Machine-learning estimates, not calculations

We ran ML-HSE06 on a pair made of C at the O position and a Na interstitial defect (C$_{O}$–Na$_{i}$) in monoclinic HfO$_2$ and found that its complex binding energy (isolated defects minus complex) for Fermi level at the host's own trapped hole's level is -1 eV.

When a pair made of Ge at the Si position and Ta at the Si position (Ge$_{Si}$–Ta$_{Si}$) in 4H-CSi is calculated with surrogate HSE06, the complex binding energy (isolated defects minus complex) for Ge$_{Si}^{×}$ + Ta$_{Si}^{•}$ -> (Ge$_{Si}$–Ta$_{Si}$)$^{•}$ is -0.02 eV.

When a pair made of substitutional In and substitutional Se (In$_{Ge}$–Se$_{Ge}$) in Ge is calculated with ML-HSE06, the complex binding energy (isolated defects minus complex) for E$_F$ at the VBM is 1.11 eV.